## amorphous As91Sr9 oxide
ML-HSE results
remark: a learned potential made the glass
estimated electronic band gap taking tail states into account: 4.23 eV